Values estimated by a neural network for possibly hypothetical materials (not first-principles results)

Task: estimate the ML-r2SCAN+rVV10 result for the Si-terminated W5Si3-type Mo5Si3(110)–La(111) interface (remark: this method failed a lab check).
Answer: work of interfacial separation per unit area 2.84 J/m²

Task: estimate the ML-r2SCAN+rVV10 result for Mg(0001) on BP(110) (zinc blende structure) (remark: this method failed a lab check).
Answer: work of interfacial separation per unit area 1.61 J/m²

Q: What does ML-r2SCAN+rVV10 give for the ζ-Fe2N-type Mo2C(101)–Ga(010) interface (remark: this method failed a lab check)?
A: The work of interfacial separation per unit area is 2.98 J/m².

Task: estimate the ML-r2SCAN+rVV10 result for the GeO2(110) (rutile type)–Zn(0001) interface (remark: this method failed a lab check).
Answer: work of interfacial separation per unit area 0.81 J/m²